Approximate values: calculated results with some random noise added.

Applied to the a-Ti₀.₅₀(Si,Ge)0.50/Si₀.₅Ge₀.₅ junction (sample 10) with one Ge atom of the amorphous film (site 11, next to 6 Ti and 2 Si) replaced by P, approximate r²SCAN (VASP, relaxed, force limit: 0.1, k points: 4) gives the segregation energy relative to the bulk as about -1.20 eV.
For the phosphorus impurity replacing the silicon atom at site 1 (surrounded by 4 Si) in atomic layer 4 of sample 3 of an amorphous Ni₀.₅₀(Si,Ge)0.50 contact to Si₀.₅Ge₀.₅, the segregation energy relative to the bulk at the approximate HSE06 + spin-orbit coupling level of theory is -0.68 eV.
[approximate r²SCAN (Ansatz, on VASP's structure, k points: 4)] The segregation energy relative to the bulk for the B-on-Si defect in atomic layer 3 (site 4, next to 4 Si atoms) of the Si/amorphous Ti₀.₅₀Si₀.₅₀ junction, sample 14 is about -0.22 eV.
For an atom of boron neighbouring 2 Pt in a cavity of the amorphous Pt₀.₅₀Si₀.₅₀ overlayer contacting the Si substrate (site 1 of sample 3), the segregation energy relative to the bulk expected from approximate HSE06 + spin-orbit coupling is about 0.0 eV.
For the segregation energy relative to the bulk for the P impurity occupying Si site 1 in the amorphous Ti₀.₅₀Si₀.₅₀ contact film on Si (sample 11, neighbouring atoms: 6 Ti and 2 Si), the approximate HSE06 + spin-orbit coupling value is -0.93 eV.
Our approximate r²SCAN (VASP, relaxed) estimate of the segregation energy relative to the bulk for Sb for Ge in the film (site 5, with 3 Ti, 1 Ge and 1 Si as neighbours) at a contact of amorphous Ti0.50(Si,Ge)0.50 on Si0.5Ge0.5, wide sample 10 is -1.27 eV.
For B for Si in plane 2 (site 1, with 1 Ge and 3 Si as neighbours) at a contact of amorphous Ti0.50(Si,Ge)0.50 on Si0.5Ge0.5, sample 13, approximate r²SCAN (Ansatz, on VASP's structure, k points: 4) gives the segregation energy relative to the bulk as about -0.12 eV.
For B for Si in the film (site 8, with 7 Ti and 1 Si as neighbours) at a contact of amorphous Ti0.50Si0.50 on Si, sample 1, the segregation energy relative to the bulk at the approximate r²SCAN (VASP, unrelaxed, k points: 2) level of theory is about -1.25 eV.
In this work, the segregation energy relative to the bulk for a-Ti₀.₅₀(Si,Ge)0.50/Si₀.₅Ge₀.₅ (contact sample 10, dopant: In on Ge, plane 4, site 3, NN: 2 Ge, 2 Si) at the approximate r²SCAN (VASP, unrelaxed, k points: 2, spin orbit: False) level is -0.43 eV.
The approximate r²SCAN (VASP, relaxed) number for the segregation energy relative to the bulk of the selenium dopant replacing silicon at site 1 of plane 1, next to 3 Ti, 2 Ge and 1 Si atoms, at the interface between Si₀.₅Ge₀.₅ and amorphous Ti₀.₅₀(Si,Ge)0.50 (sample 2) is -1.96 eV.
When C_Si at the a-Ti₀.₅₀Si₀.₅₀/Si contact (sample 4, plane 2, site 3, neighbours: 1 Ti, 4 Si) is treated with approximate HSE06 + spin-orbit coupling, the segregation energy relative to the bulk is about 0.23 eV.
Turning to P for Si in plane 5 (site 1, with 4 Si as neighbours) at a contact of amorphous Ti0.33Si0.67 on Si, sample 1, the approximate r²SCAN (VASP, relaxed, k points: 4) segregation energy relative to the bulk amounts to about -0.27 eV.
As for the a-Ti₀.₅₀(Si,Ge)0.50/Si₀.₅Ge₀.₅ junction (sample 22) with one Ge atom of the amorphous film (site 3, next to 4 Ti and 2 Si) replaced by Se, the segregation energy relative to the bulk with approximate r²SCAN (VASP, relaxed) comes out at about -2.68 eV.
Next is the phosphorus dopant replacing silicon at site 3 of plane 2, next to 1 Ti, 2 Ge and 2 Si atoms, at the interface between Si₀.₅Ge₀.₅ and amorphous Ti₀.₆₂(Si,Ge)0.38 (sample 2), where approximate r²SCAN (VASP, relaxed) puts the segregation energy relative to the bulk at -0.6 eV.
The approximate r²SCAN (VASP, relaxed) value of the segregation energy relative to the bulk for B for Ge in plane 2 (site 3, with 2 Ge and 2 Si as neighbours) at a contact of amorphous Ti0.62(Si,Ge)0.38 on Si0.5Ge0.5, sample 1 is 0.51 eV.
Using approximate HSE06 (VASP, unrelaxed, datasets: semicore), we find that the segregation energy relative to the bulk for Ga_Si at the a-Ti₀.₅₀(Si,Ge)0.50/Si₀.₅Ge₀.₅ contact (sample 4, plane 3, site 1, neighbours: 3 Ge, 1 Si) is about -0.76 eV.
In approximate HSE06 + spin-orbit coupling, the segregation energy relative to the bulk associated with Sb_Si at the a-Ti₀.₅₀Si₀.₅₀/Si contact (sample 1, plane 1, site 4, neighbours: 4 Ti, 3 Si) is -0.99 eV.
The segregation energy relative to the bulk for the B-on-Si defect in atomic layer 2 (site 2, next to 4 Si atoms) of the Si/amorphous Ti₀.₅₀Si₀.₅₀ junction, sample 10, according to approximate HSE06 + spin-orbit coupling, is -0.67 eV.
